Machine-learning estimates for possibly hypothetical materials (not simulated directly).

tetragonal SnAlSe2 (I4/mcm) by ML-r2SCAN+rVV10 -> R at λ = 450 nm 27 %
CaPtCo4 (Pmma) by ML-DFT (r2SCAN) -> R at λ = 450 nm 57 %
SrY15Al3Si4Ge4 (I4/m) by ML-DFT (r2SCAN) -> R at λ = 450 nm 42 %
hexagonal Cr2Ta3Si3 (P6_3/mcm) by ML-DFT (r2SCAN) -> R at λ = 450 nm 51 %
hexagonal SnPd3Ti3Si2 (P-62m) by ML-DFT (r2SCAN) -> R at λ = 450 nm 49 %
monoclinic Cu2KSb (C2/m) by ML-DFT (r2SCAN) -> R at λ = 450 nm 38 %
cubic NiPu (Pm-3m) by ML-DFT (r2SCAN) -> R at λ = 450 nm 53 %
CuTeS (R3m) by ML-DFT (r2SCAN) -> R at λ = 450 nm 36 %
tetragonal Zr2Ni2La (P4/nmm) by ML-DFT (r2SCAN) -> R at λ = 450 nm 51 %
triclinic Ga3Sc6As2Te (P-1) by ML-DFT (r2SCAN) -> R at λ = 450 nm 41 %
ScGa6Zn5 (Cmmm) by ML-DFT (r2SCAN) -> R at λ = 450 nm 78 %
tetragonal Fe3Mo2Nb (P4/mmm) by ML-DFT (r2SCAN) -> R at λ = 450 nm 56 %